Rough figures, taken from calculations and perturbed at random

Crystal  System  Theory  Binding energy (positive if they attract) (Fermi level at mid-gap) [eV]
polar orthorhombic HfO2  Ta in place of one Hf atom beside a C atom occupying an O site  approximate HSE06  1.15